| Formula | Space group | System | Method | Median lifetime of heat-carrying phonons [ps] |
|---|---|---|---|---|
| Ba$_{3}$Ra$_{2}$Si$_{10}$O$_{25}$ | No. 1 | 300 K | ML-r²SCAN | 3.76 |
| BaAg2SnS4 | I222 | at 300 K | ML-r²SCAN | 9.1 |
| CuYSe$_{2}$ | No. 12 | 300 K | ML-r²SCAN | 19.4 |
| Cs$_{2}$RbLa$_{3}$S$_{6}$ | No. 2 | 300 K | ML-r²SCAN+rVV10 | 14.3 |
| K$_{2}$InSi$_{4}$B$_{3}$O$_{15}$ | No. 9 | 300 K | ML-r²SCAN | 5.0 |
| Ca2Ti2NiPoO12 | P312 | at 300 K | ML-r²SCAN | 6.9 |
| AuCuS | No. 31 | 300 K | ML-r²SCAN | 6.0 |
| dicalcium silicate | No. 62 | 300 K | ML-r²SCAN | 8.8 |
| Ge$_{12}$Se$_{9}$SO$_{2}$ | No. 20 | 300 K | ML-r²SCAN+rVV10 | 16.2 |
| Li2ZnSiO4 | Pnma | at 300 K | ML-r²SCAN | 24.2 |
| CuBCl4 | Pna21 | at 300 K | ML-r²SCAN+rVV10 | 6.5 |
| Gd2Hf2O5Te2 | I4/mmm | at 300 K | ML-r²SCAN+rVV10 | 17.0 |